# Surrogate-model predictions for known or invented materials

When Sc2Si4O11 in C2221 (at 300 K) is calculated with ML-DFT-r2SCAN, the monoisotopic lattice thermal conductivity is 3.7 W/(m K).
When orthorhombic ordered SnSe0.5Te0.5 in Pmc2_1 (temperature: 300) is calculated with ML-r²SCAN+rVV10, the Tr(κL)/3 of the isotopically pure material at room temperature (BTE, r2SCAN functional) is 1.20 W/(m K).
When triclinic N2 O3 Zr3 in P-1 (absolute temperature 300 K) is calculated with ML-DFT-r2SCAN, the monoisotopic lattice thermal conductivity is 10.4 W/(m K).
We ran ML-r²SCAN+U on NdFeO3 perovskite (absolute temperature 300 K) and found that its monoisotopic lattice thermal conductivity is 6.0 W/(m K).
We ran ML-r²SCAN+rVV10 on monoclinic In2 Se2 Te3 in C2/m (temperature: 300) and found that its Tr(κL)/3 of the isotopically pure material at room temperature (BTE, r2SCAN functional) is 2.12 W/(m K).
We ran ML-r²SCAN+rVV10 on rhombohedral Au4 Sb6 Si3 Te8 in R-3m (temperature: 300) and found that its Tr(κL)/3 of the isotopically pure material at room temperature (BTE, r2SCAN functional) is 0.49 W/(m K).
We ran ML-DFT-r2SCAN on CsSrAlP2 in Cccm (temperature: 300) and found that its Tr(κL)/3 of the isotopically pure material at room temperature (BTE, r2SCAN functional) is 2.47 W/(m K).
We ran ML-DFT-r2SCAN on tetragonal Ag1 Cd2 Ga1 S4 in I-42m (absolute temperature 300 K) and found that its monoisotopic lattice thermal conductivity is 2.18 W/(m K).
We ran ML-DFT-r2SCAN on Mg2Ge3WSO13 in C222 (at 300 K) and found that its monoisotopic lattice thermal conductivity is 5.6 W/(m K).
We ran ML-DFT-r2SCAN on monoclinic Mn1 O8 Pd3 in P2_1/c (temperature: 300) and found that its Tr(κL)/3 of the isotopically pure material at room temperature (BTE, r2SCAN functional) is 42 W/(m K).
We ran ML-DFT-r2SCAN on orthorhombic Ge1 Hg7 S15 Zn7 in Fdd2 (absolute temperature 300 K) and found that its monoisotopic lattice thermal conductivity is 0.60 W/(m K).
We ran ML-DFT-r2SCAN on MnFe3ScIn3O12 in Pmma (at 300 K) and found that its monoisotopic lattice thermal conductivity is 6.3 W/(m K).
We ran ML-DFT-r2SCAN on tetragonal Fe8 O13 in P-42_1m and found that its Tr(κL)/3 of the isotopically pure material at room temperature (BTE, r2SCAN functional) is 4.4 W/(m K).
When KCdP in P63/mmc (at 300 K) is calculated with ML-DFT-r2SCAN, the monoisotopic lattice thermal conductivity is 3.23 W/(m K).
When Gd(SO4)(OH) in P21/c (at 300 K) is calculated with ML-DFT-r2SCAN, the monoisotopic lattice thermal conductivity is 2.30 W/(m K).
We ran ML-r²SCAN+rVV10 on monoclinic ordered Al2Te2.5Se0.5 in C2/m (absolute temperature 300 K) and found that its monoisotopic lattice thermal conductivity is 2.18 W/(m K).
We ran ML-DFT-r2SCAN on SrY2O4 in Cmcm (at 300 K) and found that its monoisotopic lattice thermal conductivity is 7.9 W/(m K).
We ran ML-DFT-r2SCAN on NaBa3RuO6 in R-3c (at 300 K) and found that its monoisotopic lattice thermal conductivity is 4.2 W/(m K).
When tetragonal Ag6 Cd3 Ge2 Sn1 Te12 in I-4 is calculated with ML-r²SCAN+rVV10, the Tr(κL)/3 of the isotopically pure material at room temperature (BTE, r2SCAN functional) is 0.66 W/(m K).
When MgMnAl4S8 in Cm (at 300 K) is calculated with ML-DFT-r2SCAN, the monoisotopic lattice thermal conductivity is 8.8 W/(m K).
When triclinic La2 Mg1 O6 W1 in P-1 (absolute temperature 300 K) is calculated with ML-r²SCAN+U, the monoisotopic lattice thermal conductivity is 3.6 W/(m K).
We ran ML-DFT-r2SCAN on triclinic C10 F14 N1 Na1 in P-1 (temperature: 300) and found that its Tr(κL)/3 of the isotopically pure material at room temperature (BTE, r2SCAN functional) is 1.08 W/(m K).
When trigonal N1 Ni1 O6 Sb1 in P-31c (absolute temperature 300 K) is calculated with ML-r²SCAN+U, the monoisotopic lattice thermal conductivity is 9.5 W/(m K).
When tetragonal ordered HoI0.5Cl0.5O in I-4m2 is calculated with ML-r²SCAN+rVV10, the Tr(κL)/3 of the isotopically pure material at room temperature (BTE, r2SCAN functional) is 4.9 W/(m K).